Within ML-r2SCAN+rVV10, Cd<sub>28</sub>SbTe<sub>21</sub>Se<sub>9</sub> [Pmn2<sub>1</sub>] is found to have a shear modulus of 12.3 GPa. Within ML-r2SCAN+U+rVV10, InO(NO3) [Aem2] is found to have a shear modulus of 16.4 GPa. CuAlSnS4 [Imma] was studied in ML-DFT-r2SCAN, where its shear modulus equals 44.8 GPa. MnMgZr2N4 [R-3m] was studied in ML-DFT-r2SCAN, where its shear modulus equals 120 GPa. Within ML-r2SCAN+rVV10, Ni<sub>6</sub>GaTe<sub>8</sub>Br<sub>3</sub> [P4mm] is found to have a shear modulus of 17.8 GPa. In<sub>5</sub>GaAuSe<sub>8</sub> [I-42d] was studied in ML-r2SCAN+rVV10, where its shear modulus equals 12.2 GPa. Co<sub>5</sub>Ni<sub>6</sub>Rh [Cmmm] was studied in ML-DFT-r2SCAN, where its shear modulus equals 99 GPa. Within ML-DFT-r2SCAN, CaGa<sub>2</sub>O<sub>2</sub> [P6<sub>3</sub>/mmc] is found to have a shear modulus of 53 GPa.